Estimated by a model fitted to DFT

ML-predicted hybrid DFT (HSE06) gives a Ti_{Al}-Re_{Al} pair in wurtzite AlN (P6_3mc) a pairing energy (neutral pair from neutral constituents, isolated defects minus complex) of 0.6 eV.
ML-estimated hybrid DFT (HSE06) gives a Sn_{Si}-B_{Si} pair in beta-Si3N4 (P6_3/m) a pairing energy (neutral pair from neutral constituents, isolated defects minus complex) of 0.32 eV.